Surrogate-model predictions

We ran ML-HSE06 on an Y atom occupying a Hf site next to interstitial Li in monoclinic HfO2 [P21/c] (remark: shallow levels aren't counted) and found that its transition level above valence band (-1/-2) is 5.6 eV.

When nitrogen migration by the interstitial mechanism in SiC [P63mc] (4H, charge +1) is calculated with estimated r2SCAN, the migration barrier is 2.41 eV.

When Sb(i) carrying total charge +1 in SiO2 (α-quartz) is calculated with ML-estimated r2SCAN, the migration barrier is 0.58 eV.

We ran surrogate r2SCAN on the W_Ga–V_Ga complex, q = 0 in β-Ga2O3 and found that its energy barrier for diffusion (excluding formation) is 2.94 eV.